Neural-network predictions for known or invented materials (not calculations)

ML-HSE run on InPaN2 (R3m), silicon-on-nitrogen substitution (Si_{N}) (remark: further charges may be stable) finished: transition level above valence band (0/-1) = 0.55 eV